Task: estimate the ML-r2SCAN+rVV10 result for orthorhombic BaSr2SnSe4 (Imma, orthorhombic).
Answer: band gap pressure coefficient -59 meV/GPa

Task: estimate the ML-r2SCAN+U result for tetragonal Zr2IrWO8 (P4322, tetragonal).
Answer: band gap pressure coefficient 1 meV/GPa

Task: estimate the ML-DFT-r2SCAN result for orthorhombic InGa2N3 (Cmcm, orthorhombic).
Answer: band gap pressure coefficient 32 meV/GPa

Task: estimate the ML-r2SCAN+rVV10 result for monoclinic Ge4SiTe6 (Cc, monoclinic).
Answer: band gap pressure coefficient -135 meV/GPa

Task: estimate the ML-r2SCAN+rVV10 result for B11H8O4 (P-1).
Answer: band gap pressure coefficient -77 meV/GPa

Q: What does ML-DFT-r2SCAN give for orthorhombic KCsZrSe3 (Cmcm, orthorhombic)?
A: The band gap pressure coefficient is -61 meV/GPa.

Q: What does ML-r2SCAN+U give for orthorhombic CaV4CrGeO15 (Aea2, orthorhombic)?
A: The band gap pressure coefficient is -2 meV/GPa.

Task: estimate the ML-r2SCAN+rVV10 result for tetragonal Cu2GaBSe4 (I-4, tetragonal).
Answer: band gap pressure coefficient 75 meV/GPa

Q: What does ML-DFT-r2SCAN give for tetragonal Ta2Rh2InP (I-42d, tetragonal)?
A: The band gap pressure coefficient is 0 meV/GPa.

Q: What does ML-r2SCAN+U give for cubic Pb2YFeO6 (Fm-3m, cubic)?
A: The band gap pressure coefficient is 4 meV/GPa.

Q: What does ML-r2SCAN+rVV10 give for rhombohedral SiAsSe3 (R-3, rhombohedral)?
A: The band gap pressure coefficient is -190 meV/GPa.

Task: estimate the ML-DFT-r2SCAN result for Mn3Cu2Fe2O5S2 (I4/mmm).
Answer: band gap pressure coefficient 17 meV/GPa

Q: What does ML-DFT-r2SCAN give for Ba3CaBi6As2Se16 (I4/m)?
A: The band gap pressure coefficient is -45 meV/GPa.

Task: estimate the ML-DFT-r2SCAN result for tetragonal Ti3O(CO3)2 (I-42m, tetragonal).
Answer: band gap pressure coefficient -4 meV/GPa

Q: What does ML-r2SCAN+rVV10 give for orthorhombic ScSeBr (Pmmn, orthorhombic)?
A: The band gap pressure coefficient is -67 meV/GPa.

Task: estimate the ML-r2SCAN+rVV10 result for monoclinic Ba2AuP3 (P21/c, monoclinic).
Answer: band gap pressure coefficient -8 meV/GPa

Task: estimate the ML-DFT-r2SCAN result for monoclinic BaSm2TlAsO8 (Pm, monoclinic) (remark: 4f levels left out).
Answer: band gap pressure coefficient 32 meV/GPa

Q: What does ML-DFT-r2SCAN give for monoclinic Cu2LaRuO6 (P21/c, monoclinic)?
A: The band gap pressure coefficient is -5 meV/GPa.

Q: What does ML-r2SCAN+rVV10 give for tetragonal AgSc3Bi2Te2 (P-4m2, tetragonal)?
A: The band gap pressure coefficient is -25 meV/GPa.

Task: estimate the ML-DFT-r2SCAN result for rhombohedral ScPdNi2Sn2 (R3m, rhombohedral).
Answer: band gap pressure coefficient -6 meV/GPa

Q: What does ML-DFT-r2SCAN give for trigonal Sr3Ga2MoO8 (P-3m1, trigonal)?
A: The band gap pressure coefficient is -4 meV/GPa.

Task: estimate the ML-DFT-r2SCAN result for trigonal CsScMo2O8 (P-3m1, trigonal).
Answer: band gap pressure coefficient 8 meV/GPa

Task: estimate the ML-DFT-r2SCAN result for Ba2CN3 (P-1).
Answer: band gap pressure coefficient -5 meV/GPa

Task: estimate the ML-DFT-r2SCAN result for ZrTi3Ga4Au4 (F-43m).
Answer: band gap pressure coefficient 10 meV/GPa

Q: What does ML-r2SCAN+rVV10 give for triclinic H6C3Se2S3N2O2 (P-1, triclinic)?
A: The band gap pressure coefficient is -130 meV/GPa.

Task: estimate the ML-r2SCAN+rVV10 result for monoclinic Ba4In2Si2B2Te9 (P21, monoclinic).
Answer: band gap pressure coefficient -131 meV/GPa

Task: estimate the ML-r2SCAN+rVV10 result for monoclinic Si9H4OF4 (C2, monoclinic).
Answer: band gap pressure coefficient -90 meV/GPa

Q: What does ML-DFT-r2SCAN give for monoclinic YLuO4 (C2/c, monoclinic)?
A: The band gap pressure coefficient is 11 meV/GPa.

Task: estimate the ML-r2SCAN+rVV10 result for CdSnAsP (I212121).
Answer: band gap pressure coefficient 77 meV/GPa

Task: estimate the ML-r2SCAN+U result for SrFe2Cu2NiO8 (P-3m1).
Answer: band gap pressure coefficient -3 meV/GPa

Task: estimate the ML-r2SCAN+U result for orthorhombic AgMnPdO4 (Imma, orthorhombic).
Answer: band gap pressure coefficient -5 meV/GPa

Task: estimate the ML-DFT-r2SCAN result for orthorhombic LaScO3 (Pnma, orthorhombic).
Answer: band gap pressure coefficient 10 meV/GPa